Values estimated by a neural network for materials that may not exist

With ML-r²SCAN, we obtain for La6MgZn2Sn4Ru2Rh (space group P1) an elastic constant (C11) of 97 GPa.